Surrogate-model predictions

crystal	symmetry	case	method	binding energy at E_F = the conduction band's bottom [eV]
HfO2	Pca21	nearest-neighbor pair of Sr substituting for Hf and a Cd_Hf substitution	estimated HSE06	-0.52